ML-r2SCAN+rVV10 with HSE06 band edges gives S on Lu's site in LuS2 (space group Immm) (in the growth that favours it most) (remark: further charges may be stable) a defect formation energy at mid-gap of 1.6 eV.